Estimates, from a fitted model

# ML-estimated band gap energy [eV]; ML-estimated thermal conductivity [W/(m K)]
Lu0.36Nd0.64VO4: 3.55 6.0
TaYCa2O6: 4.67 2.9
BaAg2Ge0.3Sn0.7S4: 1.89 0.49
RbSi0.75Ge0.25B3O7: 6.45 2.8
AgIn1.9Ga0.1AsSe2: 0.84 1.1
CuBr1.98Cl0.02: 1.56 2.0
LiAl0.03Ga0.97O2: 5.61 12
Cs2.7Rb0.3Bi2Br9: 2.60 0.22
CsPbBr2.05Cl0.95: 2.47 0.32
Zn5Ba4K3As7: 0.80 1.3
BaIBr0.94Cl0.06: 5.51 0.67
Sb1.8Cu0.2S3: 1.28 1.1
ZnCaSe2O6: 5.04 1.7
Ag0.4Rb0.6GaO2: 2.91 1.9
CdSiSb2: 0.99 4.7
Ga1.47Fe0.53O3: 2.75 7.8
Ge0.08Sn0.92Te: 0.25 1.8
RbFe3O5: 1.95 4.6
trigonal Fe1.21Te1.2Se0.8 (P-3): 0.29 2.7
Nb4In0.25Ga0.75Se8: 0.13 1.4
Ge0.85O0.15: 0.87 4.7
tetragonal Cu2SnZnO4 (I-4): 1.32 4.8
NaGe2BiO6: 3.47 1.7
LaSr3S4O12: 5.74 1.8
orthorhombic Ti3Y2SrO10 (C222): 3.30 1.8
P0.8N0.2Cl3: 4.08 1.0
OsSnZn2As4: 0.64 3.2
Ce2SiO6: 3.21 7.7
NiLa2BaO5: 2.33 2.2
Sc1.6Fe0.4O3: 2.94 7.4
Sn0.94Pb2.06O4: 2.61 1.8
Na0.6Li0.4Br: 6.94 1.2